ML-DFT-r2SCAN predicts that a neutral As-site vacancy (V_{As}) in NbAsSi (space group #62) (As-rich chemical potentials) has a formation energy of 2.3 eV.